Machine-learning estimates, not calculations

an orthorhombic Pd3Te2(110)/tetragonal Sn(110) stack was studied in surrogate r²SCAN+rVV10, where its work of separation equals 1.74 J m⁻².
a hexagonal Zr(0001)/bcc Li(111) stack was studied in surrogate r²SCAN+rVV10, where its work of separation equals 1.78 J m⁻².
a bcc Cs(110)/tetragonal CuAlS2(101) stack was studied in surrogate r²SCAN+rVV10 (remark: this method failed a lab check: work of separation), where its work of separation equals 0.88 J m⁻².
a monoclinic TaAs2(10-1)/tetragonal NbAs(001) stack was studied in surrogate r²SCAN+rVV10, where its work of separation equals 3.31 J m⁻².
a cubic ScAs(100)/orthorhombic PtGe(001) stack was studied in surrogate r²SCAN+rVV10, where its work of separation equals 1.23 J m⁻².
Within surrogate r²SCAN+rVV10, a tetragonal ZrAl3(001)/orthorhombic PdP2O6(010) stack (remark: this method failed a lab check: work of separation) is found to have a work of separation of 1.45 J m⁻².
Within surrogate r²SCAN+rVV10, an orthorhombic Nb5B6(010)/cubic MgAu(111) stack is found to have a work of separation of 3.01 J m⁻².
a hexagonal ScTe(10-11)/hexagonal WN(10-10) stack was studied in surrogate r²SCAN+rVV10, where its work of separation equals 1.93 J m⁻².
a hexagonal NdGa2(10-12)/tetragonal TiAlN2(001) [rock salt (100)] stack was studied in surrogate r²SCAN+rVV10, where its work of separation equals 1.88 J m⁻².
Within surrogate r²SCAN+rVV10, a cubic LuPd(110)/orthorhombic perovskite NaMgF3(001) stack (remark: this method failed a lab check: work of separation) is found to have a work of separation of 0.92 J m⁻².
Within surrogate r²SCAN+rVV10, Nb(110) on Si3N4(0001) (β-silicon nitride structure) (remark: this method failed its lab check) is found to have a work of separation of 3.4 J m⁻².
a L10 NbIr(110)/orthorhombic V6Si5(010) stack was studied in surrogate r²SCAN+rVV10, where its work of separation equals 4.86 J m⁻².
a tetragonal NaMgAs(001)/rhombohedral Ca2AsI(10-14) stack was studied in surrogate r²SCAN+rVV10, where its work of separation equals 0.72 J m⁻².
Within surrogate r²SCAN+rVV10, Ibam Ba2ZnAs2(010) on Pnma Sr3SiO(100) is found to have a work of separation of 0.72 J m⁻².
P-6m2 NbN(10-11) on P-62m TaN(10-10) was studied in surrogate r²SCAN+rVV10, where its work of separation equals 4.37 J m⁻².
Within surrogate r²SCAN+rVV10, a hexagonal Ti(10-10)/orthorhombic BaSi2O5(100) stack (remark: this method failed a lab check: work of separation) is found to have a work of separation of 1.15 J m⁻².